Calculated results with some random noise added

{"formula": "monoclinic HfO2", "sg": "P21/c", "case": "Ti on Hf's site next to interstitial O", "xc": "approximate HSE06", "(0/2−) CTL above the VBM [eV]": 2.89}